According to ML-r2SCAN, Zn2TaN3 (Cmc21) (temperature: 300) has a lattice contribution to the thermal conductivity at 300 K (directional average, single isotope per element, r2SCAN + BTE) of 24.9 W m-1 K-1.
According to ML-r2SCAN+U on a learned potential's paths, vacancy-mediated O self-diffusion in Ni3TiO5 (P63/mmc) (ion charge: -2, path: the easiest) has a migration energy ΔE_m of 0.99 eV.
According to ML-r2SCAN+U, a single Tm ↔ V site swap in perovskite TmVO3 (charge: 0) has a formation energy of a close antisite pair of 2.20 eV.
At the ML-r2SCAN+D3 level, amorphous Ga21Ge16Sb14Te49 (at.%) (remark: a learned potential made the glass) shows a predicted E_g excluding tail states of 1.16 eV.
According to ML-r2SCAN, Cs6Ra6Lu8Sn3O27 (P-1) (calculated at 300 K) has a κ_lat without phonon-isotope scattering of 2.06 W m-1 K-1.
At the ML-r2SCAN level, La2O2(O2) (C2/m) shows an electronic part of the relative permittivity at the r²SCAN level of 4.07.
According to ML-r2SCAN, Bi6PoTe2 (Amm2) has a predicted E_gap of 0.00 eV.
According to ML-r2SCAN, lanthanum hafnate (P-1) has a ΔE_f of -3.77 eV/atom.
According to ML-r2SCAN, the (310) surface of Zr5Cu3Mo3C3 (Pm-3m) has a specific surface energy of 2.28 J/m2.
According to ML-r2SCAN+rVV10, MgMoN2(10-14) covered by GdScO3(110), coincidence cell 2 (remark: this method failed a lab check) has a work of separation (WoS) of 2.09 J/m2.
According to ML-r2SCAN+rVV10, monolayer antimonene on ZrN(100) has a W_ad (unrelaxed) of 1.41 J/m2.
At the ML-r2SCAN level, the (210) surface of Cu8Zn4Ge4PuTe15 (Cm) shows a specific surface energy of 0.36 J/m2.
At the ML-r2SCAN level, Ga3Ru7Ag2 (R-3m) shows a predicted E_gap of 0.00 eV.
At the ML-r2SCAN+rVV10 level, AgNiAl2S4 (102) (I-42m) shows an ionisation energy of 5.55 eV.
According to ML-r2SCAN+rVV10 with HSE06 band edges, monolayer MoSSe (S side down) on TiS2 (remark: this method failed a lab check) has an n-SBH of 1.40 eV.
At the ML model of a dielectric-dependent hybrid + spin-orbit coupling level, a KTa0.5Nb0.5O3/Ba0.5Sr0.5Hf0.25Ti0.75O3 heterostructure, pseudomorphic on SrTiO3(001) (remark: this method failed a lab check) shows a hole barrier from KTa0.5Nb0.5O3 into Ba0.5Sr0.5Hf0.25Ti0.75O3 of -0.22 eV.
At the ML-r2SCAN level, amorphous In28Te39Se33 (at.%) (remark: a learned potential made the glass) shows a dielectric constant κ (static) of 24.0.
According to ML-r2SCAN, PrYTl2As2S2O16 (R-3m) has a m_h of 4.8 m₀.
At the ML-HSE06 level, La5MgTe8 (P-3) shows a predicted E_gap of 0.00 eV.
At the ML model of a dielectric-dependent hybrid + spin-orbit coupling level, β-Al0.75In0.5Ga0.75O3/β-Al1.5Ga0.5O3 on β-Ga2O3(−201) (remark: this method failed a lab check) shows a hole barrier from β-Al0.75In0.5Ga0.75O3 into β-Al1.5Ga0.5O3 of 0.68 eV.
At the ML-r2SCAN+rVV10 level, Cu(111)/1L ZrSe2 shows a W_ad (unrelaxed) of 1.04 J/m2.
According to ML-r2SCAN, W9C4 (R32) has a B_0 of 350 GPa.
According to ML-r2SCAN+rVV10, MgB4(001) covered by ZrN(100) (remark: this method failed a lab check) has a work of separation (WoS) of 2.24 J/m2.
At the ML-HSE06 + spin-orbit coupling level, AlSb/MgS0.625Se0.375 on Zn0.6875Mg0.3125Se(001) (remark: this method failed a lab check) shows an electron barrier from AlSb into MgS0.625Se0.375 of 0.16 eV.